Output of a DFT surrogate for possibly hypothetical materials (not first-principles results).

With ML-r2SCAN+rVV10 with HSE06 band edges, we obtain for a Mg monovacancy in Cd21Mg7PoSe31 in P1 (remark: further charges may be stable) a (0/-) charge transition level above the VBM of 0.80 eV.